Estimates from a network trained on simulations for known or invented materials (not simulated directly).

Within ML-r2SCAN+rVV10, Cs2LiAs (space group P63/mmc) is found to have an effective mass of electrons of 0.24 m0.
Within ML-DFT (r2SCAN), SrCuGe (space group P2_13) is found to have a bulk resistivity at room temperature of 52 uOhm cm.